Approximate values: calculated results with some random noise added.

Result for an Al-on-Si substitution neighboring a S-on-O substitution (AlSi–SO) in α-quartz SiO2 (P3_221), approximate PBE0 level, ε(-/0) − Ev: about 3.72 eV.
System: the B-on-Si defect in atomic layer 3 (site 1, next to 4 Si atoms) of the Si/amorphous Ni0.50Si0.50 junction, sample 4; functional: approximate HSE06+SOC; bulk-to-site segregation energy: about -0.37 eV.
The three-dimensional migration energy that approximate hybrid DFT (HSE06) assigns to diffusion of the N_P-V_P complex in GaP (q = +1) (remark: At the lowest form or the saddle a carrier is only weakly bound, and spreads over much of the supercell) is about 3.10 eV.
For F on O's site next to Nb on Hf's site in monoclinic HfO2 (P21/c), the metastable Ec − ε(-/0) expected from approximate hybrid DFT (HSE06) is 0.13 eV.
The approximate hybrid DFT (HSE06) binding energy of the complex ((In_Ga–V_Ga)× formed from In_Ga× + V_Ga×, positive if bound) for an In-on-Ga substitution neighboring a Ga vacancy (InGa–VGa) in beta-Ga2O3 (C2/m) (remark: In_Ga–v_Ga can rearrange into a lower defect; v_Ga can rearrange into a lower defect) is about 0.04 eV.
For a F-on-O substitution neighboring an O vacancy (FO–VO) in tetragonal SrTiO3 (remark: sensitive to the host's soft mode; the perfect host can distort, which the reference lacks), approximate DFT (r2SCAN) gives the lowest obtained energy ΔE_min at 4.9 Å defect spacing and charge +3, measured from the closest-pair configuration as 0.11 eV.
Using approximate HSE06+SOC, we find that the n-SBH change for Si-site As at the junction of amorphous Ti0.50(Si,Ge)0.50 with Si0.5Ge0.5 (sample no. 4, layer 5, site no. 1, local environment: 1 Ge, 3 Si) is about -0.70 eV.
If approximate DFT (r2SCAN) is used for Se in place of As or P at the interface of In0.5Ga0.5P on GaAs(001) (0.78×10¹⁴ per cm²), the resulting dopant energy at the interface relative to that in bulk GaAs is -0.10 eV.
This section concerns N on O's site in hexagonal La2O3 (P-3m1) (remark: the host may rearrange around N_O(+2); N_O(+3) may not be converged), whose metastable Ec − ε(2+/3+) in approximate hybrid DFT (HSE06) is 3.9 eV.
